Estimates for ideal, clean interfaces

We ran estimated r²SCAN+rVV10 on hexagonal YSi2(11-20) deposited on orthorhombic Rb2Se3(110) (remark: this method failed a lab check: work of separation) and found that its ideal work of separation (W_sep) is 0.59 J/m2.
We ran estimated r²SCAN+rVV10 on P-421m BaSe3(001) on I4/mmm SrO2(001) and found that its ideal work of separation (W_sep) is 0.26 J/m2.